formula  space group  theory  plasmonic FOM (−Re ε/Im ε) at 633 nm
Sc2Ru  Pnma, No. 62  ML-r2SCAN+rVV10  0.00
PdRu3B2  C2/m  ML-r2SCAN  0.33